Surrogate-model predictions

P-3m1 TiSe2(0001) on I-42m Cu2CdSnTe4(101) was studied in estimated r2SCAN+rVV10 (remark: this method failed a lab check: work of separation), where its work of interfacial separation equals 0.27 J/m².
Cu(111) on Sr-ended SrZrO3(010) (orthorhombic perovskite structure) was studied in estimated r2SCAN+rVV10 (remark: this method failed a lab check: a work of adhesion's change between two substrates), where its work of separation (WoS) equals 1.17 J/m².
Within estimated r2SCAN+rVV10, Im-3m Cs(100) on P42/ncm AuI(001) (remark: this method failed a lab check: work of separation) is found to have a work of interfacial separation of 0.66 J/m².
Within estimated r2SCAN+rVV10, P63/mmc TaS2(0001) on R-3c Ti2O3(01-12) is found to have a work of interfacial separation of 1.37 J/m².
Within estimated r2SCAN+rVV10, a V₃B₄ (001)/LaSeF (101̄4) stack (remark: this method failed a lab check: work of separation) is found to have a work of interfacial separation of 1.64 J/m².
RuAl (110) deposited on TaN-terminated ε-Fe2N-structured Ta₂N (112̄1) was studied in estimated r2SCAN+rVV10 (remark: this method has passed no lab check, and failed one on pairs that react), where its work of separation (WoS) equals 4.36 J/m².
R3c BiAlO3(11-20) on R-3m KErS2(0001) was studied in estimated r2SCAN+rVV10, where its work of interfacial separation equals 0.46 J/m².
a NbP (001)/Ta (110) stack was studied in estimated r2SCAN+rVV10, where its work of interfacial separation equals 4.9 J/m².
a TbPO₄ (110)/PtS (110) stack was studied in estimated r2SCAN+rVV10, where its work of interfacial separation equals 0.64 J/m².
a NdTe (100)/monoclinic ZrO₂ (110) stack was studied in estimated r2SCAN+rVV10 (remark: this method failed a lab check: work of separation), where its work of interfacial separation equals 1 J/m².
an InGaO₃ (101̄2)/RuSi (100) stack was studied in estimated r2SCAN+rVV10, where its work of interfacial separation equals 1.93 J/m².
a TaSi₂ (0001)/HfTe₃ (001) stack was studied in estimated r2SCAN+rVV10, where its work of interfacial separation equals 1.38 J/m².
P63/mmc ZrNi3(10-10) on Pnma NiSi(001) was studied in estimated r2SCAN+rVV10, where its work of interfacial separation equals 4.04 J/m².
a HfB₁₂ (110)/ScGe (001) stack was studied in estimated r2SCAN+rVV10, where its work of interfacial separation equals 3.14 J/m².
Within estimated r2SCAN+rVV10, a ScNi₂ (100)/Zr₉S₂ (001) stack is found to have a work of interfacial separation of 3.75 J/m².
Within estimated r2SCAN+rVV10, a MoC (101̄1)/K₂SO₄ (001) stack (remark: this method failed a lab check: work of separation) is found to have a work of interfacial separation of 0.71 J/m².